Machine-learning estimates, not calculations

[ML-estimated r2SCAN+rVV10] titanium disilicide (010) [Cmcm]/BaMg₂Bi₂ (0001) (remark: this method failed a lab check: work of separation): ideal work of separation = 1.5 J/m²
[ML-estimated r2SCAN+rVV10] titanium cobalt antimonide (100)/Sr₃Sn₂O₇ (100): ideal work of separation = 1.4 J/m²
[ML-estimated r2SCAN+rVV10] scandium monosilicide (111)/TaNi₂ (001): ideal work of separation = 3.8 J/m²
[ML-estimated r2SCAN+rVV10] LiAlSi (110)/cubic cadmium sulfide (110): ideal work of separation = 1.7 J/m²
[ML-estimated r2SCAN+rVV10] LaPd₃ (100)/Cu₂SnTe₃ (010): ideal work of separation = 1.9 J/m²
[ML-estimated r2SCAN+rVV10] thallium (10-10)/AuSn₄ (001): ideal work of separation = 1.1 J/m²
[ML-estimated r2SCAN+rVV10] nickel subsulfide (10-11)/SrGa₄ (112): ideal work of separation = 1.4 J/m²
[ML-estimated r2SCAN+rVV10] HfIr₃ (100)/Bi₂In₄S₉ (100) (remark: this method failed a lab check: work of separation): ideal work of separation = 2.8 J/m²
[ML-estimated r2SCAN+rVV10] trinickel silicide (110)/germanium (111) (remark: this method failed a lab check: work of separation): ideal work of separation = 3.3 J/m²
[ML-estimated r2SCAN+rVV10] Fd-3m C(100) on I4/mcm BaTe2(112): ideal work of separation = 1.9 J/m²
[ML-estimated r2SCAN+rVV10] discandium carbide (10-10)/Pt₂Ge (10-10): ideal work of separation = 3.7 J/m²
[ML-estimated r2SCAN+rVV10] vanadium aluminum carbide (0001)/gallium (001): ideal work of separation = 3.9 J/m²
[ML-estimated r2SCAN+rVV10] molybdenum (100)/hafnium disilicide (010): ideal work of separation = 4.7 J/m²
[ML-estimated r2SCAN+rVV10] calcium selenide (100)/bismuth trifluoride (100): ideal work of separation = 0.8 J/m²
[ML-estimated r2SCAN+rVV10] P63mc InN(11-20) on I4/mmm Ba3In2O6(001): ideal work of separation = 1.9 J/m²
[ML-estimated r2SCAN+rVV10] nickel arsenide (10-11)/niobium monoxide (100): ideal work of separation = 3.4 J/m²
[ML-estimated r2SCAN+rVV10] cadmium cyanamide (01-12)/calcium hydride chloride (001): ideal work of separation = 0.3 J/m²
[ML-estimated r2SCAN+rVV10] LuRh₂ (111)/potassium (110): ideal work of separation = 1.3 J/m²
[ML-estimated r2SCAN+rVV10] MgPd (110)/scandium monosilicide (111): ideal work of separation = 2.3 J/m²
[ML-estimated r2SCAN+rVV10] I4/mmm Pa(110) on Pm-3m ThRh3(100): ideal work of separation = 6.4 J/m²
[ML-estimated r2SCAN+rVV10] HoHg (100)/ruthenium (10-11): ideal work of separation = 4 J/m²
[ML-estimated r2SCAN+rVV10] Fm-3m ThSe(100) on Fm-3m TiN(100): ideal work of separation = 1.2 J/m²
[ML-estimated r2SCAN+rVV10] hexagonal lanthanum (0001)/ScPtSb (110) (remark: this method failed a lab check: work of separation): ideal work of separation = 2.3 J/m²
[ML-estimated r2SCAN+rVV10] V₃B₂ (100)/Ca₄Sb₂O (001) (remark: this method failed a lab check: work of separation): ideal work of separation = 1.7 J/m²